Machine-learning estimates, not calculations

Q: What does ML-estimated r2SCAN+rVV10 give for orthorhombic Ag$_2$GeS$_3$(100)/rhombohedral RbSmS$_2$(0001)?
A: The work of interfacial separation is 0.3 J m-2.

Q: What does ML-estimated r2SCAN+rVV10 give for hexagonal TaS$_2$(0001)/tetragonal Rb$_2$HgO$_2$(001) (remark: this method failed a lab check: work of separation)?
A: The work of interfacial separation is 0.4 J m-2.

Task: estimate the ML-estimated r2SCAN+rVV10 result for cubic V$_3$Sn(100)/α2-Ti$_3$Al(0001).
Answer: work of interfacial separation 3.8 J m-2

Task: estimate the ML-estimated r2SCAN+rVV10 result for tetragonal MgH$_2$(100)/tetragonal SrMoO$_4$(101).
Answer: work of interfacial separation 0.4 J m-2

Task: estimate the ML-estimated r2SCAN+rVV10 result for hexagonal MoN(10$\bar{1}$1)/orthorhombic PtGe(001).
Answer: work of interfacial separation 2.6 J m-2

Q: What does ML-estimated r2SCAN+rVV10 give for hexagonal SrPd$_5$(10$\bar{1}$0)/paraelectric BaAl$_2$O$_4$(0001) (remark: this method failed a lab check: work of separation)?
A: The work of interfacial separation is 1.6 J m-2.

Q: What does ML-estimated r2SCAN+rVV10 give for Mg(0001) in contact with NaF(001) (remark: this method failed a lab check: a work of adhesion's change between two substrates)?
A: The work of separation (WoS) is 0.3 J m-2.

Task: estimate the ML-estimated r2SCAN+rVV10 result for Pm-3m Pd3Sn(111) on P-3m1 TiSe2(0001).
Answer: work of interfacial separation 0.9 J m-2